Estimated by a model fitted to DFT

When a ZrS(001)/Cu6Sn5(001) stack is calculated with ML-estimated r²SCAN+rVV10, the work of separation is 0.81 J/m².